Surrogate-model predictions

P63/mmc NbSe2(0001) on R-3m Ba3Nb2O8(0001) by ML-estimated r²SCAN+rVV10 (remark: this method failed a lab check: work of separation) → separation work 0.41 J/m^2